compound & functional & remark & refractive index at 633 nm \\
\hline
amorphous Sn62Co22La13In3 oxide & ML-r2SCAN with HSE06's shift & a learned potential made the glass; this method failed a lab check & 2.057 \\
amorphous Si96Nb4 oxynitride with 65% N & ML-r2SCAN with HSE06's shift & a learned potential made the glass; this method failed a lab check & 1.914 \\
amorphous 61.6TiO$_{2}$-30.3WO$_{3}$-8.1Al$_{2}$O$_{3}$ (mol%) & ML-r2SCAN with HSE06's shift & a learned potential made the glass; this method failed a lab check & 2.128 \\
amorphous Sn46Hf36Zr18 oxide & ML-r2SCAN with HSE06's shift & a learned potential made the glass; this method failed a lab check & 2.075 \\
a-Al$_{0.53}$Hf$_{0.47}$O$_{1.136}$N$_{0.399}$ & ML-r2SCAN with HSE06's shift & a learned potential made the glass; this method failed a lab check & 2.060 \\
amorphous 38.7Nb$_{2}$O$_{5}$-23.4La$_{2}$O$_{3}$-18Ta$_{2}$O$_{5}$-19.8SrO (mol%) & ML-r2SCAN with HSE06's shift & a learned potential made the glass; this method failed a lab check & 2.063 \\
a-Hf$_{0.71}$La$_{0.24}$Si$_{0.05}$O$_{0.882}$N$_{0.665}$ & ML-r2SCAN with HSE06's shift & a learned potential made the glass; this method failed a lab check & 2.360 \\
a-Al$_{0.61}$Ca$_{0.22}$Si$_{0.17}$O$_{0.881}$N$_{0.396}$ & ML-r2SCAN with HSE06's shift & a learned potential made the glass; this method failed a lab check & 1.800 \\
amorphous 86SnO$_{2}$-8ZnO-6GeO$_{2}$ (mol%) & ML-r2SCAN with HSE06's shift & a learned potential made the glass; this method failed a lab check & 2.071 \\
amorphous 50.6SiO$_{2}$-17.6La$_{2}$O$_{3}$-31.8ZrO$_{2}$ (mol%) & ML-r2SCAN with HSE06's shift & a learned potential made the glass; this method failed a lab check & 1.863 \\
amorphous 66.7ZnO-23.3Al$_{2}$O$_{3}$-10In$_{2}$O$_{3}$ (mol%) & ML-r2SCAN with HSE06's shift & a learned potential made the glass; this method failed a lab check & 1.883 \\
amorphous Hf54Ta34Si12 oxide & ML-r2SCAN with HSE06's shift & a learned potential made the glass; this method failed a lab check & 2.025 \\
amorphous 58.3SnO$_{2}$-14.3Bi$_{2}$O$_{3}$-27.4HfO$_{2}$ (mol%) & ML-r2SCAN with HSE06's shift & a learned potential made the glass; this method failed a lab check & 2.144 \\
amorphous 35.1Ta$_{2}$O$_{5}$-51.4HfO$_{2}$-13.5SiO$_{2}$ (mol%) & ML-r2SCAN with HSE06's shift & a learned potential made the glass; this method failed a lab check & 2.028 \\
amorphous 61.1SnO$_{2}$-16.7La$_{2}$O$_{3}$-12.5In$_{2}$O$_{3}$-9.7Ta$_{2}$O$_{5}$ (mol%) & ML-r2SCAN with HSE06's shift & a learned potential made the glass; this method failed a lab check & 2.056 \\
amorphous 64ZrO$_{2}$-19.8HfO$_{2}$-8.7Ta$_{2}$O$_{5}$-7.6Al$_{2}$O$_{3}$ (mol%) & ML-r2SCAN with HSE06's shift & a learned potential made the glass; this method failed a lab check & 2.121 \\
amorphous 64.9HfO$_{2}$-23Y$_{2}$O$_{3}$-12.2Al$_{2}$O$_{3}$ (mol%) & ML-r2SCAN with HSE06's shift & a learned potential made the glass; this method failed a lab check & 1.993 \\
amorphous Zr-Hf-La-O-N (cation ratio Zr:Hf:La = 76:15:9, N/(N+O) = 0.5) & ML-r2SCAN with HSE06's shift & a learned potential made the glass; this method failed a lab check & 2.570 \\
a-Ge$_{0.51}$Ga$_{0.49}$O$_{0.896}$N$_{0.573}$ & ML-r2SCAN with HSE06's shift & a learned potential made the glass; this method failed a lab check & 2.029 \\
a-Si$_{0.61}$Nb$_{0.32}$Ti$_{0.07}$O$_{0.991}$N$_{0.779}$ & ML-r2SCAN with HSE06's shift & a learned potential made the glass; this method failed a lab check & 2.099 \\
amorphous 56.1HfO$_{2}$-20.9Y$_{2}$O$_{3}$-12.2Al$_{2}$O$_{3}$-10.8Ta$_{2}$O$_{5}$ (mol%) & ML-r2SCAN with HSE06's shift & a learned potential made the glass; this method failed a lab check & 2.016 \\
amorphous Al90H10 at 2.516 g/cm³ & ML-r2SCAN with HSE06's shift & a learned potential made the glass; this method failed a lab check & 3.32 \\
amorphous Sc85La15 oxide & ML-r2SCAN with HSE06's shift & a learned potential made the glass; this method failed a lab check & 2.095 \\
amorphous Al81P19 oxide & ML-r2SCAN with HSE06's shift & a learned potential made the glass; this method failed a lab check & 1.619 \\
amorphous 28.1In$_{2}$O$_{3}$-20Sc$_{2}$O$_{3}$-29.6ZnO-22.2ZrO$_{2}$ (mol%) & ML-r2SCAN with HSE06's shift & a learned potential made the glass; this method failed a lab check & 2.094 \\
amorphous 77.3SnO$_{2}$-22.7Nb$_{2}$O$_{5}$ (mol%) & ML-r2SCAN with HSE06's shift & a learned potential made the glass; this method failed a lab check & 2.097 \\
amorphous Sn94Al6 oxide & ML-r2SCAN with HSE06's shift & a learned potential made the glass; this method failed a lab check & 2.069 \\
amorphous Zr56Ti17Ta15Nb12 oxide & ML-r2SCAN with HSE06's shift & a learned potential made the glass; this method failed a lab check & 2.224 \\
amorphous Si90Zr10 oxynitride with 75% N & ML-r2SCAN with HSE06's shift & a learned potential made the glass; this method failed a lab check & 2.010 \\
amorphous Si56Zr38Hf6 oxide & ML-r2SCAN with HSE06's shift & a learned potential made the glass; this method failed a lab check & 1.756 \\
a-Hf$_{0.62}$Al$_{0.26}$Si$_{0.12}$O$_{0.877}$N$_{0.662}$ & ML-r2SCAN with HSE06's shift & a learned potential made the glass; this method failed a lab check & 2.227 \\
amorphous Ta58Pb27Bi15 oxide & ML-r2SCAN with HSE06's shift & a learned potential made the glass; this method failed a lab check & 2.189 \\